Surrogate-model predictions

[ML-r2SCAN+rVV10] CrB-type TaB (111)/cubic SrSe (100) interface (remark: this method failed a lab check: work of separation): work of separation = 1.13 J/m²
[ML-r2SCAN+rVV10] hexagonal NbN (10-12)/tetragonal Sn (110) interface: work of separation = 2.66 J/m²